Neural-network predictions for materials that may not exist:

Task: estimate the ML-HSE06 result for orthorhombic K2GeN2(N2) [Pbcn, No. 60].
Answer: predicted band gap 3.57 eV

Q: What does ML-G0W0 with spin-orbit coupling give for cubic SrSe [F-43m, No. 216]?
A: The predicted band gap is 4.45 eV.

Task: estimate the ML-HSE06 result for triclinic Rb24Cr7O25(SeO3) [P1, No. 1].
Answer: predicted band gap 2.13 eV

Q: What does ML-HSE06 give for monoclinic MgTe2F10 [C2/c, No. 15]?
A: The predicted band gap is 6.62 eV.

Task: estimate the ML-G0W0 with spin-orbit coupling result for orthorhombic LiBaLaTe3 [Cmc21, No. 36].
Answer: predicted band gap 2.14 eV

Task: estimate the ML-HSE06 result for monoclinic C4H6O2N2 [P21/c, No. 14].
Answer: predicted band gap 5.50 eV

Q: What does ML-HSE06 give for cubic Sr6Ti2In [Fm-3m, No. 225]?
A: The predicted band gap is 0.00 eV.

Task: estimate the ML-HSE06 result for tetragonal KAgP2S6 [I4/mcm, No. 140].
Answer: predicted band gap 2.82 eV

Q: What does ML-HSE06+D3 give for monoclinic Ca4Mg3AlInS10 [Cm, No. 8]?
A: The predicted band gap is 2.66 eV.

Task: estimate the ML-HSE06 result for monoclinic MnPdO4 [P2/m, No. 10].
Answer: predicted band gap 1.44 eV

Task: estimate the ML-HSE06 result for rhombohedral Fe3Ni8HgPt3 [R-3m, No. 166].
Answer: predicted band gap 0.00 eV

Task: estimate the ML-HSE06 result for MgIn2SnP4 [I-42m].
Answer: predicted band gap 1.83 eV

Q: What does ML-GW (G₀W₀@r2SCAN) give for tetragonal Ba8ZrHf7O24 [I4mm, No. 107]?
A: The predicted band gap is 5.62 eV.

Q: What does ML-HSE06 give for orthorhombic PtThTe3 [Pnma, No. 62]?
A: The predicted band gap is 0.43 eV.

Task: estimate the ML-HSE06 result for tetragonal HgCd35Te28Se8 [P-4m2, No. 115].
Answer: predicted band gap 1.25 eV

Task: estimate the ML-HSE06 result for rhombohedral MgZrF6 [R-3, No. 148].
Answer: predicted band gap 9.22 eV

Q: What does ML-HSE06 give for cubic NbP [P213, No. 198]?
A: The predicted band gap is 0.00 eV.

Task: estimate the ML-HSE06 result for monoclinic Bi25VO40 [C2, No. 5].
Answer: predicted band gap 3.31 eV

Q: What does ML-HSE06 give for monoclinic C4H10O6Ca [P2, No. 3]?
A: The predicted band gap is 7.00 eV.

Task: estimate the ML-HSE06 result for B14F18BrClN2 [P-1].
Answer: predicted band gap 4.20 eV

Q: What does ML-HSE06 give for rhombohedral KPaCa2 [R-3m, No. 166]?
A: The predicted band gap is 0.00 eV.

Task: estimate the ML-HSE06 result for monoclinic In4CrBr7 [C2/m, No. 12].
Answer: predicted band gap 0.87 eV

Task: estimate the ML-HSE06 result for monoclinic La6CO2N2 [C2/m, No. 12].
Answer: predicted band gap 0.00 eV

Q: What does ML-HSE06 give for Ca2Ru2GeSi [P4mm]?
A: The predicted band gap is 0.00 eV.